compound  space group  method  ε2 at 633 nm
Au2 Ga2 Sr1  #139  ML-DFT (r2SCAN)  18.0
Sc4Co2In5  P2/m  ML-DFT (r2SCAN)  18.5
Bi7 Ca1 Ga3 Mg3 Y1  #216  ML-r²SCAN+rVV10  18.1
Mg4CoAlB2  R-3m  ML-DFT (r2SCAN)  20.2
Na4 Rh1 Ru2  #65  ML-DFT (r2SCAN)  14.7
Co1 La1 Mg3  #11  ML-DFT (r2SCAN)  22.2
Mg4AgIn5  P4/mmm  ML-DFT (r2SCAN)  22.6
B3 Ir8 Sb3  #166  ML-DFT (r2SCAN)  22.7
Fe1 Mn1 Y2  #123  ML-DFT (r2SCAN)  13.8
Cu7Au3  C2/m  ML-DFT (r2SCAN)  8.4
In1 Ir5 Sc2 Si2  #127  ML-DFT (r2SCAN)  17.6
In2 Sc4 Sr3  #155  ML-DFT (r2SCAN)  14.3
Ca15 Mg4 Pd1  #123  ML-DFT (r2SCAN)  4.4
P1 Po1 Si1  #12  ML-DFT (r2SCAN)  5.8
Hf5 N16 Ta1 Ti10  #194  ML-DFT (r2SCAN)  10.2
Ca6 Ni2 Rh1  #71  ML-DFT (r2SCAN)  13.3